Machine-learning estimates, not calculations

Fm-3m Pt(100) on R-3m BaSiF6(10-10); ML-estimated r2SCAN+rVV10 (remark: this method failed a lab check: work of separation); work of separation 0.3 J/m²
Ni(111)/aluminium diboride-type ScB2(10−11); ML-estimated r2SCAN+rVV10 (remark: this method has passed no lab check, and failed one on pairs that react); work of separation 4.1 J/m²
I4/mmm MoSi2(001) on Pm-3m SmRh(100); ML-estimated r2SCAN+rVV10; work of separation 4.7 J/m²
F-43m ErAuSn(110) on Pbam Ca2SnO4(101); ML-estimated r2SCAN+rVV10; work of separation 1.7 J/m²
Pt6Si5(001)/Pd7Se4(110); ML-estimated r2SCAN+rVV10; work of separation 2.6 J/m²
GaAs(110)/K2SnCl6(110); ML-estimated r2SCAN+rVV10; work of separation 0.3 J/m²
Ti2AlN(0001)/LuNiSb(110); ML-estimated r2SCAN+rVV10 (remark: this method failed a lab check: work of separation); work of separation 3.4 J/m²
I4/mmm Y2BiO2(001) on Pmmn Ag3Sn(001); ML-estimated r2SCAN+rVV10; work of separation 2.3 J/m²